PdMg6Au5 (space group C2/m, no. 12) by ML-r2SCAN -> imaginary part of the interband dielectric function at 5 eV 3.10
ZrPd12Al3 (space group Fmm2, no. 42) by ML-r2SCAN -> imaginary part of the interband dielectric function at 5 eV 6.50